Properties predicted by machine learning for real and hypothetical materials (not calculations):

Calculations on an antimony substitutional on germanium in PdGeS3 [C2/m, no. 12] with ML-hybrid DFT (HSE06) (remark: further charges may be stable) yield a (+/0) defect level above the top of the valence band of 1.46 eV.
With ML-hybrid DFT (HSE06), we obtain for V on Hf's site in Er2HfS5 [Pnma] (remark: further charges may be stable; 4f levels left out) a (+/0) defect level above the top of the valence band of 0.09 eV.
Calculations on a sulfur vacancy in Rb2NaNbS4 [Fddd, no. 70] with ML-r2SCAN+rVV10 with HSE06 band edges (remark: further charges may be stable) yield a (+/0) defect level above the top of the valence band of 1.93 eV.
With ML-DD-RSH-CAM, we obtain for a manganese substitutional on tellurium in lanthanum oxytelluride [I4/mmm, no. 139] (remark: further charges may be stable) a (+/0) defect level above the top of the valence band of 1.37 eV.
With ML-r2SCAN with HSE06 band edges, we obtain for a nickel substitutional on silver in Ag2MgGeO4 [I-4, no. 82] (remark: further charges may be stable) a (+/0) defect level above the top of the valence band of 1.58 eV.
With ML-hybrid DFT (HSE06), we obtain for a chromium substitutional on silver in AgAlSeS [I212121, no. 24] (remark: further charges may be stable) a (+/0) defect level above the top of the valence band of 1.19 eV.
Calculations on an oxygen substitutional on sulfur in ZrP2S6 [P42/m, no. 84] with ML-r2SCAN with HSE06 band edges (remark: further charges may be stable) yield a (+/0) defect level above the top of the valence band of 0.08 eV.
With ML-r2SCAN with HSE06 band edges, we obtain for a nitrogen substitutional on oxygen in Cs2UO2(P2O7) [Pmmn, no. 59] (remark: further charges may be stable) a (+/0) defect level above the top of the valence band of 0.37 eV.
With ML-hybrid DFT (HSE06), we obtain for the oxygen self-interstitial in lanthanum orthoantimonate [P21/c, no. 14] (remark: further charges may be stable) a (+/0) defect level above the top of the valence band of 1.15 eV.
Calculations on a niobium substitutional on uranium in potassium uranate [I4/mmm, no. 139] with ML-r2SCAN with HSE06 band edges (remark: further charges may be stable) yield a (+/0) defect level above the top of the valence band of 1.48 eV.
With ML-DD-RSH-CAM, we obtain for hydrogen at an interstitial site in Rb2Pd3Se4 [Fddd, no. 70] (remark: further charges may be stable) a (+/0) defect level above the top of the valence band of 1.14 eV.
With ML-hybrid DFT (HSE06), we obtain for an oxygen vacancy in Be4Nb2O9 [P21/c, no. 14] (remark: further charges may be stable) a (+/0) defect level above the top of the valence band of 4.14 eV.